Values estimated by a neural network for real and hypothetical materials (not first-principles results):

| Compound | Space group | Theory | Remark | Result |
|---|---|---|---|---|
| monoclinic TiPdO4 | Cc, #9 | ML-r2SCAN+rVV10 | - | effective mass of electrons 1.19 m_0 |
| interface of Ba0.5Pb0.5TiO3 with La0.5Y0.5ScO3, (001) orientation, at the in-plane lattice constant of LaScO3 | - | an ML model of a dielectric-dependent hybrid with spin–orbit coupling | this method failed a lab check | conduction band discontinuity ΔEc (positive if higher in La0.5Y0.5ScO3) 2.84 eV |
| rhombohedral Tl4Ba27H8O9 | R-3m, #166 | ML-r2SCAN | - | ωp 1.09 eV |
| crystalline CrNi on amorphous Al2O3 | - | ML-r2SCAN | a learned potential made the glass; this method failed a lab check | gate electrode EWF 4.50 eV |